Learned estimates of DFT results (not first-principles results):

formula	method	remark	work of separation (WoS) [J/m2]
orthorhombic LaOS(201) deposited on tetragonal CuInS₂(110)	ML-r²SCAN+rVV10	this method failed a lab check	0.86